Surrogate-model predictions

formula & space group & system & functional & remark & result \\
\hline
beta-Ga2O3 & C2/m & P on O's site next to Sb on Ga's site & ML-predicted HSE06 & - & E_b (energy released on pairing) for P_O^1+ + Sb_Ga^2+ ⇌ (P_O-Sb_Ga)^3+ -0.42 eV \\
3C-carborundum & F-43m, #216 & Cr-Be pair (Cr_i–Be_Si) & surrogate HSE06 & shallow levels aren't counted & donor level (1+/0) above E_v 1.1 eV \\
monoclinic ZrO2 & P21/c & C on Zr's site next to S on O's site & ML-estimated HSE06 & shallow levels aren't counted & transition level (0/2−) above E_v 4.32 eV \\
wurtzite AlN & P63mc & B on Al's site next to Br on N's site & ML-HSE06 & shallow levels aren't counted & acceptor level (0/1−) above E_v 5.46 eV \\
cubic zinc monosulfide & - & Be-Se pair (Be_i–Se_S) & estimated HSE06 & - & E_b (energy released on pairing) for Fermi level in the middle of the gap 0.11 eV \\
diamond-cubic germanium & Fd-3m, #227 & O-S pair (O_i–S_Ge) & ML-estimated HSE06 & shallow levels aren't counted & donor level (1+/0) above E_v 0.3 eV \\
wurtzite BeO & P63mc & Nb on Be's site next to S on O's site & estimated HSE06 & shallow levels aren't counted & acceptor level (0/1−) above E_v 7.38 eV \\
cubic diindium trioxide & - & S-Ni pair (S_O–Ni_In) & ML-HSE06 & - & E_b (energy released on pairing) for neutral pair from neutral constituents 1.21 eV \\
zinc-blende gallium monoarsenide & F-43m, #216 & Cd-B pair (Cd_Ga–B_Ga) & surrogate HSE06 & - & E_b (energy released on pairing) for neutral pair from neutral constituents 0.11 eV \\
monoclinic hafnium(IV) oxide & - & Li-Na pair (Li_i–Na_Hf) & surrogate HSE06 & shallow levels aren't counted & donor level (1+/0) above E_v 0.56 eV \\
corundum aluminum(III) oxide & R-3c, #167 & diffusion of the Fe_Al-v_Al complex, charge state -2 & ML-r2SCAN & - & migration barrier 2.65 eV \\
zinc-blende cadmium(II) telluride & F-43m, #216 & diffusion of interstitial Hf, charge state +1 & ML-predicted r2SCAN & - & migration barrier 1.25 eV \\
α-quartz silicon(IV) oxide & P3221, #154 & diffusion of the C_O-v_O complex, charge state +2 & ML-estimated r2SCAN & - & migration barrier 3.68 eV \\
cassiterite (tin(IV) oxide) & - & Ga-C pair (Ga_Sn–C_O) & surrogate HSE06 & shallow levels aren't counted & transition level (3+/1+) above E_v 2.05 eV \\
zincblende boron nitride & - & defect pair of a Sr atom occupying a B lattice site and a Zn atom occupying a B lattice site & ML-HSE06 & shallow levels aren't counted & donor level (1+/0) above E_v 0.53 eV \\
HfSiO4 & I41/amd & Ga on Hf's site next to interstitial N & ML-predicted HSE06 & shallow levels aren't counted & transition level (3−/4−) below E_c 0.27 eV \\